Surrogate-model predictions

[ML-estimated HSE06] rutile SnO2, La_Sn substitution next to sulfur on the oxygen site (remark: shallow levels aren't counted): energy of the +1/-1 transition above the valence band top = 1.87 eV
[surrogate HSE06] cubic CeO2, zirconium replacing a cerium atom next to the cerium vacancy (remark: shallow levels aren't counted): 0/-2 level relative to the VBM = 1.4 eV
[ML-estimated r2SCAN] La2O3 (space group P-3m1), vacancy-mediated Lu diffusion, hexagonal, on La's site, paired with a vacancy of La, charge -3: activation energy for migration = 1.87 eV
[estimated HSE06] zinc-blende GaP, N replacing a P atom next to a F interstitial: fixed-charge binding energy for N_P(0) + F_i(+1) → N_P–F_i(+1) = 0.59 eV
[estimated HSE06] HfZrO4 (space group Pc), La at a Hf site paired with substitutional W on the Zr sublattice, an ordered alloy: binding energy (positive if they attract) (between neutral defects) = 3.21 eV
[surrogate HSE06] sinoite (Si2N2O), Ag on Si's site next to C on Si's site: energy gain upon Ag_Si(-1) + C_Si(0) → Ag_Si–C_Si(-1) = 1.15 eV
[ML-HSE06] α-quartz SiO2, one Mg atom in place of a host Si atom directly beside the Si vacancy: binding energy when E_F lies at mid-gap = 2.12 eV
[surrogate HSE06] silicon, interstitial Cu next to interstitial N: binding energy for Cu_i(+1) + N_i(0) → Cu_i–N_i(+1) = 0.76 eV
[ML-HSE06] zinc-blende GaSb, Ca_Ga–V_Ga complex in charge state -4: energy barrier for diffusion (excluding formation) = 2.18 eV
[ML-estimated HSE06] bixbyite In2O3, one C atom in place of a host In atom adjacent to one C atom in place of a host O atom (remark: shallow levels aren't counted): ε(+3/+2) referenced to the valence band edge = 2.23 eV
[estimated HSE06] 2H-WS2, complex of Al on the W site and a Cl_S substitution: binding energy for all-neutral constituents = 2.24 eV
[estimated hybrid DFT (HSE06)] monoclinic HfO2 (space group P21/c), interstitial N next to interstitial vanadium (V, which isn't a vacancy): pairing energy (Fermi level at the conduction band minimum, positive = bound) = -0.14 eV
[ML-predicted HSE06] CaF2 (space group Fm-3m), interstitial Nb diffusion, fluorite-type, charge +2: activation energy for migration = 2.37 eV
[ML-predicted HSE06] θ-Al2O3, single Si atom replacing Al paired with the Zr_Al substitutional defect at nearest-neighbour distance: binding energy (positive if they attract) (Fermi level at the valence band's top) = -0.41 eV
[ML-predicted HSE06] wurtzite AlN, Be_Al-P_Al complex (remark: shallow levels aren't counted): +1/-1 ionization level above the VBM = 4.4 eV
[ML-HSE06] 4H-SiC, substitutional Au on the C site directly beside Te substituting for Si: binding energy at E_F = mid-gap = 2.12 eV
[ML-estimated HSE06] InGaZnO4 (space group P2/m), scandium on the indium site beside iron on the indium site, an ordered alloy (remark: shallow levels aren't counted): ε(+1/0) measured down from the conduction band edge = 2.6 eV
[ML-predicted HSE06] TiO2, Ti-site P with an adjacent Ti vacancy in the -3 charge state, anatase: hopping barrier for long-range diffusion = 2.61 eV
[surrogate HSE06] bulk hexagonal BN, complex of a fluorine atom occupying a nitrogen site and magnesium on the boron site: complex binding energy with E_F at the valence band's top = 2.14 eV
[surrogate HSE06] β-Ga2O3, interstitial C next to interstitial Li: binding energy of the neutral pair = 0.44 eV
[surrogate HSE06] wurtzite ZnO, nearest-neighbor pair of an extra, interstitial N atom and a Zr atom occupying a Zn site: Fermi-level-dependent binding energy at mid-gap = 1.27 eV
[ML-HSE06] ZnS, mobile interstitial As with charge +1, zinc-blende: migration enthalpy = 0.86 eV
[surrogate HSE06] wurtzite GaN, nearest-neighbor pair of the gallium vacancy and a Li_Ga substitution (remark: shallow levels aren't counted): location of ε(-2/-3) above the valence band edge = 2.37 eV
[ML-estimated HSE06] 2H-WSe2 (space group P63/mmc), nearest-neighbor pair of Si substituting for W and Mo substituting for W: charge-conserving binding energy for Mo_W(0) + Si_W(-2) → Mo_W–Si_W(-2) = -0.18 eV